A machine-learned model estimated all of the following values to approximate the stated functional; they are not calculations or measurements. Some random noise has been added.

In the case of the amorphous Al0.6Nd0.4O1.5/Si(001) heterointerface hosting Zn occupying one Si site (remark: an idealized interface; a learned potential made the glass), the best-site segregation energy (interface minus semiconductor interior) from ML-estimated r2SCAN is 0.1 eV.
In this work, the segregation energy (final minus initial energy as the dopant leaves the semiconductor interior for the best interface site) for an extra F atom between lattice sites at the Ni3Sn4 (relaxed from COD 2106093)/Ge(110) interface (remark: an idealized interface) at the ML-estimated r2SCAN level is about -0.64 eV.
We consider germanium containing interstitial Fe attached to a monovacancy with two Te substituted in its first shell (remark: all defects neutral), for which the ML-estimated HSE06 stepwise interstitial binding energy is 2.5 eV.
The defect-pair binding energy obtained with ML-estimated HSE06 for As on the Zn sublattice and one Cr atom in place of a host In atom in adjacent positions in the InGaZnO4 (P2/m) lattice (remark: all defects neutral) is 0.52 eV.
The ML-estimated HSE06 value of the pair dissociation energy (energy needed to split the neutral pair into isolated neutral defects) for substitutional Y on the Si site paired with Mg on the Ge sublattice at nearest-neighbour distance in SiGe, ordered as zinc blende (the real alloy is random) is about 2.7 eV.
Turning to the 1NN complex of an interstitial Hf atom with the Te-on-Se substitution in WSe2 (P63/mmc), the ML-estimated HSE06 defect binding energy (pair and separate parts all uncharged, positive means bound) amounts to 0.09 eV.
For an interstitial Al atom at the buried interface of Rh2Si-covered Si(111) (remark: an idealized interface), the energy of segregation (dopant at the optimal interface site minus dopant in the semiconductor) expected from ML-estimated r2SCAN is -3.46 eV.
This section concerns an interface holding Cl at 3.3 atoms per nm² between Au(001) and rutile-type SnO2(100) (remark: not checked against measurements), whose relaxed film-substrate work of separation in ML-estimated r2SCAN is 0.2 J/m².
Estimated interfacial work of separation for the Ni(111)/rutile-type RuO2(110) stack with B at a dose of 8.9e14 cm^-2 between the layers (remark: this method has passed no lab check, and failed one on pairs that react) (ML-estimated r2SCAN+rVV10): 3.5 J/m2.
Here the pair stabilization energy (energy saved by combining two neutral defects into a neutral complex) for Pd occupying one Sn site paired with the N interstitial at nearest-neighbour distance in litharge-type SnO is given by ML-estimated HSE06 as 0.25 eV.
Within ML-estimated HSE06, the neutral-state binding energy for an extra Ru atom between lattice sites directly beside Ti occupying one B site in BAs comes to about 2.6 eV.
